Estimates, from a fitted model

For each compound: ML-estimated bulk modulus [GPa]; ML-estimated total thermal conductivity [W/(m K)]
Ge0.24Sn0.76O2 is 216, 34
Al3Sc2Si2 is 96, 31
F7Mg2NaSr is 71, 2.2
Ho0.05Eu0.95AuP is 71, 2.1
HTe2V is 38.2, 3.2
B3H7Li is 13.3, 3.9
Bi2CuLa is 66, 20
CeGe3Mo5Os4P12 is 184, 5.9
Al0.01In0.99 is 41.1, 74
Mn0.99Ag0.01B is 226, 29
W0.9Nb0.1S2 is 60, 45
GdIn7Pt2 is 79, 25
As4Ca8O3Rb2 is 51, 1.6
Gd0.8Hf0.2Pd3B0.44 is 157, 16
GeP2 is 41.5, 13
Mn7S12Sr is 58, 1.8